Properties predicted by machine learning for known or invented materials.

Calculations on a (0001) slab of hexagonal VRu₃ (space group #187) with ML-r²SCAN yield an adsorption energy of H by r2SCAN of -0.76 eV.
With ML-r²SCAN, we obtain for the (10-11) surface of Sr3Ce2Mg6In14Pd4 (space group P-6m2) an adsorption energy of OOH by r2SCAN of 1.93 eV.